Estimates for ideal, clean interfaces

Im-3m W(100) on R-3m LaCuO2(11-20); ML-predicted r2SCAN+rVV10 (remark: this method failed a lab check: work of separation); W_sep: 2.4 J m⁻²
MoC(10-10)/monoclinic ZrO2(111); ML-predicted r2SCAN+rVV10 (remark: this method failed a lab check: work of separation); W_sep: 1.1 J m⁻²
VNi3(112)/LiC(101); ML-predicted r2SCAN+rVV10 (remark: this method failed a lab check: work of separation); W_sep: 1.9 J m⁻²
Pt2Ge(10-11)/V(100); ML-predicted r2SCAN+rVV10; W_sep: 4.8 J m⁻²
Pbcn V2C(010) on Pnma Pd3B(110); ML-predicted r2SCAN+rVV10; W_sep: 4.2 J m⁻²
Pm-3m ZrIr3(111) on I4/mcm Mo5Ge3(110); ML-predicted r2SCAN+rVV10; W_sep: 4.6 J m⁻²
Ag3PS4(100)/Ba2ZnAs2(010); ML-predicted r2SCAN+rVV10; W_sep: 1 J m⁻²
Pm-3m NbIr3(110) on F-43m BP(110); ML-predicted r2SCAN+rVV10 (remark: this method failed a lab check: work of separation); W_sep: 3.9 J m⁻²
Cmc21 Si2N2O(110) on Fd-3m ZnCr2O4(110); ML-predicted r2SCAN+rVV10; W_sep: 2.1 J m⁻²
Cr(110)/CuPN2(110); ML-predicted r2SCAN+rVV10 (remark: this method failed a lab check: work of separation); W_sep: 3.6 J m⁻²
tetragonal MoO2(100)/Li(100); ML-predicted r2SCAN+rVV10; W_sep: 1.9 J m⁻²
Au(111)/GaSb(111)B; ML-predicted r2SCAN+rVV10 (remark: this method failed a lab check: work of separation); W_sep: 1.3 J m⁻²
WSi2(101)/Gd2O3(110); ML-predicted r2SCAN+rVV10 (remark: this method failed a lab check: work of separation); W_sep: 1.5 J m⁻²
P-62m Pd2Si(11-21) on I4/mcm Co2B(110); ML-predicted r2SCAN+rVV10; W_sep: 4 J m⁻²
FeNi3(110)/ilmenite-type CaSnO3(0001); ML-predicted r2SCAN+rVV10 (remark: this method failed a lab check: work of separation); W_sep: 1 J m⁻²
CaS(100)/t-ZrO2(001); ML-predicted r2SCAN+rVV10; W_sep: 0.6 J m⁻²